Estimates, from a fitted model

Table. ML-estimated enthalpy of formation [eV/at.].
Pa$_{2}$O$_{5}$: -3.9
ThCu7: -0.11
ZrU$_{2}$O$_{8}$: -3.3
UFeS4: -1.1
Sn$_{2}$Np: -0.39
NpAg$_{4}$O$_{5}$: -1.3
P$_{3}$Pu: -0.8
U13Ge4: -0.24
Th2MnF3: -2.9
Ag$_{2}$PuGeSe$_{5}$: -0.72
Cd$_{17}$Th$_{2}$: -0.14
Cl$_{5}$Np: -1.8
NpS$_{3}$: -1.3
Y$_{6}$Pu: -0.06
USn4: -0.28
Th$_{9}$TmAs$_{13}$: -1.5